Output of a DFT surrogate for possibly hypothetical materials (not simulated directly).

ML-r²SCAN+rVV10 with HSE06 band edges run on Zr5Ge3(10-10) [P6_3/mcm] contact on LaTaO4(001) [P2_1/c], coincidence cell 2 (remark: this method failed a lab check) finished: Ec − EF at the interface = 0.69 eV